Estimates, from a fitted model

# ML-estimated hardness [GPa]; ML-estimated formation enthalpy [eV/atom]; ML-estimated linear expansion coefficient [10⁻⁶/K]; ML-estimated compression modulus [GPa]
GaOs (space group Pm-3m, no. 221): 3.74, -0.12, 9.1, 253
Ti2Al0.86Sn0.14C: 5.3, -0.75, 8.7, 143
Nb0.1913H0.5737B2: 18.0, -0.20, 7.7, 135
CrSe4Y: 2.92, -1.14, 11.2, 57
AlN3Zr4: 2.82, -1.58, 8.6, 195
MgSi2: 5.0, -0.03, 10.0, 63
Mn1.72Ta0.43Ir5B2: 7.9, -0.39, 8.8, 281
Rh0.88Hf0.12C: 13.0, -0.01, 7.6, 256
CoO4Si: 10.1, -1.98, 11.4, 53
Be3Fe2Si6O18: 12.1, -2.87, 2.3, 142
Ni2Ta3: 11.4, -0.22, 8.3, 226
BrLiO3: 2.56, -0.74, 43.2, 30.4
YMn2C: 7.8, -0.37, 11.5, 116
FeMnNiPtTi: 3.87, -0.48, 11.4, 171
CaGe2NiS6: 2.92, -0.86, 13.0, 41.5
Ho3TaS7: 4.02, -1.94, 11.9, 78